compound, symmetry, case, method, energy of formation [eV]
CaCu2Bi4, Cmcm, "neutral Ca vacancy, Ca-rich", ML-r2SCAN+rVV10, 2.63
Co4La3Si4, P2/m, "neutral Co-site vacancy, Co-rich", ML-r2SCAN+rVV10, 0.91
Ag3TaO4, C2/c, "neutral O vacancy, O-rich", ML-r²SCAN, 3.14
As2BaO4, P21, "neutral O-site vacancy, O-rich", ML-HSE06, 3.10
AlHgY2, Fm-3m, "neutral Hg-site vacancy, Hg-rich", ML-r2SCAN+rVV10, 1.59
La2O9Ti3, I23, "neutral Ti-site vacancy, Ti-rich", ML-r²SCAN, 13.33
Sc2Sr5Zn17, Cmm2, "neutral Zn-site vacancy, Zn-rich", ML-r²SCAN, 0.67
Bi2Te3, P-3c1, "neutral Te-site vacancy, Te-rich", ML-r²SCAN, 1.76
CoNi2, P6/mmm, "neutral Co-site vacancy, Co-rich", ML-r²SCAN, 1.64
FeGaO6Sr3, R-3c, "neutral Ga-site vacancy, Ga-rich", ML-r2SCAN+U, 6.72
GeMo2N4, Cm, "neutral N-site vacancy, N-rich", ML-r²SCAN, 1.93
ordered BaTe0.5S0.5, P4/mcc, "neutral S-site vacancy, S-rich", ML-r2SCAN+rVV10, 4.96
Ge3Ir8La2Sr, P-1, "neutral Ir-site vacancy, Ir-rich", ML-r²SCAN, 0.68
RuSi2O6, C2, "neutral O vacancy, O-rich", ML-r²SCAN, 3.77
FeHfRuSn, F-43m, "neutral Hf-site vacancy, Hf-rich", ML-r2SCAN+rVV10, 3.10
S7Ti6, P21/m, "neutral Ti-site vacancy, Ti-rich", ML-r²SCAN, 1.38